Output of a DFT surrogate for materials that may not exist (not first-principles results):

Crystal	Symmetry	Case	Method	Vacuum work function [eV]
(111)-oriented Ir$_3$Al$_4$Se$_3$ surface	#229	-	ML-r2SCAN meta-GGA	4.75
(11$\bar{2}$2)-oriented Tl$_3$Ti$_6$O$_4$ surface	#194	-	ML-r2SCAN meta-GGA	3.68
(100)-oriented Ti$_2$PdSi$_2$ surface	#12	-	ML-r2SCAN meta-GGA	3.69
(101)-oriented TlBi$_3$Te$_3$Pd surface	#129	-	ML-r2SCAN+rVV10	4.34
(114)-oriented Sc$_3$In$_5$ surface	#139	-	ML-r2SCAN meta-GGA	4.01
DyMoC2	Pnma	(100) surface	ML-r2SCAN meta-GGA	4.09
(111)-oriented Ru$_2$ZrSc surface	#123	-	ML-r2SCAN meta-GGA	4.06
(111)-oriented Cr$_3$Au surface	#223	-	ML-r2SCAN meta-GGA	4.03
(10$\bar{1}$2)-oriented Nb$_6$Zn$_7$ surface	#163	-	ML-r2SCAN meta-GGA	4.16
(001)-oriented Sr$_2$CuIO$_6$ surface	#87	-	ML-r2SCAN meta-GGA	3.40
(110)-oriented ordered PtIrIn$_{0.75}$Ga$_{0.25}$ surface	#215	-	ML-DFT (PBEsol)	4.85
(001)-oriented CuPt surface	#141	-	ML-r2SCAN meta-GGA	5.14
ZrFe2	P63/mmc	(10-10) surface	ML-r2SCAN meta-GGA	3.68
(01$\bar{1}$8)-oriented Sn$_2$Te$_3$ surface	#166	-	ML-r2SCAN meta-GGA	4.73
MgPd3Ir2	Cmmm	(041) surface	ML-DFT-LDA	4.96
(102)-oriented La$_4$CuIn$_3$ surface	#123	-	ML-r2SCAN+rVV10	3.20